Properties predicted by machine learning for materials that may not exist (not simulated directly).

[ML-r2SCAN] Hf₂TiNb₃Zn₂N₂ (I4̄m2, no. 119), neutral Vac_N, N-rich: E_form = 4.3 eV
[ML-r²SCAN+rVV10 on a learned potential's paths] antimony(III) telluride (Sb₂Te₃) (R3̄m, no. 166), Te diffusing interstitially, path: the easiest: migration energy = 0.3 eV
[ML-r2SCAN] NiSi₂ on InAlP₂(001): energy per unit interface area = 0.7 J/m^2
[ML-r²SCAN+rVV10] LiOH(001) on a B₆P(101̄1) substrate (remark: this method failed a lab check): work of separation W_sep = 0.3 J/m^2
[ML-r²SCAN+rVV10] monolayer MoSSe (S side down) on PdTe2: ideal work of separation (unrelaxed) = 0.3 J/m^2
[ML-r2SCAN] Ta₃Sb₂Ru₂PtRh₄ (P2/m, no. 10): plasma frequency = 3.0 eV
[ML-r2SCAN] intermetallic TaRuIrZn (P2₁, no. 4): plasma frequency = 1.8 eV
[ML-r²SCAN+rVV10] Zn₂SnO₄(011) [spinel (111)] on a CuGaSe₂(101) substrate (remark: this method failed a lab check): work of separation W_sep = 1.1 J/m^2